Approximate values from a learned model (not calculations).

## fcc Cu(111) on tetragonal AgInSe$_2$(110)
ML-r²SCAN+rVV10 with HSE06 band edges results
remark: this method failed a lab check
electron Schottky barrier: -0.27 eV

## hexagonal Yb$_3$Si$_5$(10-10) on cubic GaAs(111)B, coincidence cell 2
ML-r²SCAN+rVV10 with HSE06 band edges results
remark: this method failed a lab check
electron Schottky barrier: 0.82 eV

## Fd-3m Ti2C(100) on R-3m RbNdS2(10-14)
ML-r²SCAN+rVV10 with HSE06 band edges results
remark: this method failed a lab check; 4f levels left out
electron Schottky barrier: 0.45 eV

## P4/mmm TiAlN2(001) [rock salt (100)] on P41212 SiO2(001)
ML-r²SCAN+rVV10 with HSE06 band edges results
remark: this method failed a lab check
electron Schottky barrier: 2.50 eV

## Pnma IrGe(011) on Fm-3m MgO(100)
ML-r²SCAN+rVV10 with HSE06 band edges results
remark: this method failed a lab check
electron Schottky barrier: 3.36 eV

## Fm-3m HoTe(100) on P21/c Ba2Bi2O5(011)
ML-r²SCAN+rVV10 with HSE06 band edges results
remark: this method failed a lab check; 4f levels left out
electron Schottky barrier: -0.02 eV

## cubic RuAl(110) on hexagonal GaS(0001)
ML-r²SCAN+rVV10 with HSE06 band edges results
remark: this method failed a lab check
electron Schottky barrier: 0.66 eV

## P63/mmc NiAs(10-10) on I4/mmm Ba4Sb2O(001)
ML-r²SCAN+rVV10 with HSE06 band edges results
remark: this method failed a lab check
electron Schottky barrier: 0.66 eV

## orthorhombic PdSi(011) on orthorhombic Cs$_2$S$_3$(110)
ML-r²SCAN+rVV10 with HSE06 band edges results
remark: this method failed a lab check
electron Schottky barrier: 1.54 eV

## cubic LaZn(100) on c-BN(110)
ML-r²SCAN+rVV10 with HSE06 band edges results
remark: this method failed a lab check
electron Schottky barrier: 2.65 eV

## TiSi$_2$(001) [Cmcm] on tetragonal Ba$_2$ZnN$_2$(001)
ML-r²SCAN+rVV10 with HSE06 band edges results
remark: this method failed a lab check
electron Schottky barrier: 0.80 eV

## orthorhombic Ir$_2$Si(100) on cubic MgRh$_2$O$_4$(100)
ML-r²SCAN+rVV10 with HSE06 band edges results
remark: this method failed a lab check
electron Schottky barrier: 1.81 eV

## cubic ScPt$_3$(100) on tetragonal BaAl$_2$Te$_4$(100)
ML-r²SCAN+rVV10 with HSE06 band edges results
remark: this method failed a lab check
electron Schottky barrier: 0.79 eV

## hexagonal Hf$_5$Si$_3$(10-10) on trigonal Ge$_2$Sb$_2$Te$_5$(0001)
ML-r²SCAN+rVV10 with HSE06 band edges results
remark: this method failed a lab check
electron Schottky barrier: 0.06 eV

## cubic YSe(100) on cubic C(100)
ML-r²SCAN+rVV10 with HSE06 band edges results
remark: this method failed a lab check
electron Schottky barrier: 4.29 eV

## cubic Laves phase PrPt$_2$(110) on rhombohedral BaTiO$_3$(11-20), coincidence cell 2
ML-r²SCAN+rVV10 with HSE06 band edges results
remark: this method failed a lab check; 4f levels left out
electron Schottky barrier: 0.32 eV